the samarium cerium oxide Sm0.3Ce0.7O1.9 is associated with an ML-estimated elastic modulus E of 199 GPa.